## WS2 in P63/mmc, Cr on W's site
ML-r²SCAN results
remark: further charges may be stable
charge-state transition level (0/1−) referenced to the VBM: 0.73 eV